# ML estimates (not simulated directly)

At the ML-r2SCANh level, double perovskite Ba2CaMoO6 shows an ε(0) of 30. At the ML-r2SCAN with HSE06 band edges level, CaPb3 on top of ZnO (10-10) (remark: this method failed a lab check) shows an electron injection barrier of -0.1 eV. According to ML-DFT (r2SCAN), SrIr2Mg2 (I4/mmm, No. 139) has an elastic shear modulus of 36 GPa. According to ML-r2SCAN+rVV10, the (0001) facet of In3AsS3 (R3m, No. 160) has an ionisation energy of 6.3 eV. At the ML-DD-RSH-CAM level, Au on Ta's site in Ca4Ta2O9 (P21/c) (remark: further charges may be stable) shows a (0/+1) thermodynamic transition level above the valence band edge of 2.0 eV. At the ML-DFT (r2SCAN) level, Y2Mo3N6 (Pbcn, No. 60) shows a predicted bandgap energy of 0.3 eV. At the ML-DFT (r2SCAN) level, amorphous SiO2/HfO2 with a mixed-oxide dipole layer (75% Ta, 25% Ag) (remark: a learned potential made the glass; this method failed a lab check; the HfO2 is largely crystalline) shows a Vth change of -0.50 V. At the ML-r2SCAN+rVV10 with HSE06 band edges level, Fm-3m La(110) on F-43m CuI(110) (remark: this method failed a lab check) shows an electron injection barrier of 1.1 eV. According to ML-HSE06 + SOC, the In0.3125Ga0.6875As0.25Sb0.75–Al0.125In0.875As heterointerface on a (110) GaSb substrate (remark: this method failed a lab check) has a valence band offset (In0.3125Ga0.6875As0.25Sb0.75 relative to In0.875Al0.125As) of 0.6 eV. At the ML-r2SCAN with hybrid band edges level, amorphous Ho2Ge2O7 on Si (remark: a learned potential made the glass; this method failed a lab check; 4f levels left out) shows a conduction-band offset ΔEc (Ho2Ge2O7 relative to Si) of 1.0 eV. According to ML-r2SCAN+rVV10, the (11-20) surface of Sc2ZrSnO6 (R3) has a specific surface energy of 1.2 J/m2. At the ML-r2SCAN with HSE06's shift level, non-crystalline 77SiO2·14.9Al2O3·8CaO (remark: a learned potential made the glass; this method failed a lab check) shows a predicted Tauc bandgap Eg of 6.8 eV. According to ML-PBE0, MgHf(BO3)2 (R3) has a predicted bandgap energy of 7.9 eV. At the ML-r2SCAN+rVV10 with HSE06 band edges level, Fm-3m PtIn2(111) on Fm-3m Cs2ZrCl6(110), fit 2 (remark: this method failed a lab check) shows an electron injection barrier of 0.7 eV. At the ML-DFT (r2SCAN) level, In2MgNi16 (R3m, No. 160) shows an elastic shear modulus of 80 GPa. According to ML-r2SCAN+rVV10, amorphous Ge46Ta31Ti23 oxide (remark: a learned potential made the glass) has a volumetric mass density of 5.1 g/cm^3. According to ML-r2SCAN+rVV10 and HSE06, C4H12Br2NiO4 (I4mm) has an ε(0) of 4.0. According to ML-hybrid DFT (HSE06), the (210) surface of MgC2O4 (P21/c) (from the bulk band edges) has an ionisation energy of 8.7 eV. At the ML-r2SCAN with HSE06's shift level, non-crystalline Si0.77Sr0.23O0.708N0.708 (remark: a learned potential made the glass; this method failed a lab check) shows a predicted Tauc bandgap Eg of 4.9 eV. According to ML-DFT (r2SCAN), RbC10 (Im-3, No. 204) (remark: without LO-TO splitting) has a highest Γ-point phonon frequency of 1609 cm-1. According to ML-r2SCAN+rVV10, one strontium and one tin atom with their lattice sites swapped in Sr2CaSnSe4 (P2/m, No. 10) (charge: 0) has an antisite pair formation energy (nearby sites) of -0.3 eV. At the ML-DFT (r2SCAN) level, InNi on amorphous Al2O3 (remark: a learned potential made the glass; this method failed a lab check) shows an effective gate work function φm,eff of 4.0 eV. According to ML-RPBE, the (0001) facet of CaHgSe (R-3m, No. 166) has a ΔE_OH* (RPBE) of 1.1 eV. At the ML-DFT (r2SCAN) level, Mg2Au3Sn (Cmmm, No. 65) shows a heat of formation of -0.4 eV/atom.